Machine-learning estimates, not calculations

Q: What does surrogate r²SCAN+rVV10 give for a ZrSi2(001)/NiAl(110) stack?
A: The separation work is 2.75 J/m2.

Q: What does surrogate r²SCAN+rVV10 give for a CuZn(110) coating on Si-terminated A15-type V3Si(111) (remark: this method has passed no lab check, and failed one on pairs that react)?
A: The ideal work of separation (W_sep) is 3.22 J/m2.

Q: What does surrogate r²SCAN+rVV10 give for a Ho(10-11)/CoPt(001) stack?
A: The separation work is 4.4 J/m2.

Q: What does surrogate r²SCAN+rVV10 give for a NbPd3(001)/WS2(0001) stack (remark: this method failed a lab check: work of separation)?
A: The separation work is 1.21 J/m2.

Task: estimate the surrogate r²SCAN+rVV10 result for Fm-3m LaSe(100) on Fm-3m LaMg3(100).
Answer: separation work 0.97 J/m2

Task: estimate the surrogate r²SCAN+rVV10 result for a Co2Al9(001)/TiW(100) [bcc (100)] stack.
Answer: separation work 4.37 J/m2

Task: estimate the surrogate r²SCAN+rVV10 result for an InTaO4(010)/Ag2BaSnS4(001) stack.
Answer: separation work 0.61 J/m2

Task: estimate the surrogate r²SCAN+rVV10 result for a Be(0001)/VNi3(112) stack.
Answer: separation work 4.6 J/m2

Task: estimate the surrogate r²SCAN+rVV10 result for an InTaO4(010)/Na2PtO2(011) stack.
Answer: separation work 1.23 J/m2

Task: estimate the surrogate r²SCAN+rVV10 result for a Ru(0001)/CaBr2(110) stack (remark: this method failed a lab check: work of separation).
Answer: separation work 0.58 J/m2

Task: estimate the surrogate r²SCAN+rVV10 result for P42/nmc ZrO2(100) on Fm-3m SrTe(100).
Answer: separation work 0.55 J/m2

Q: What does surrogate r²SCAN+rVV10 give for a cubic TaN(100)/AuSn4(010) stack?
A: The separation work is 1.11 J/m2.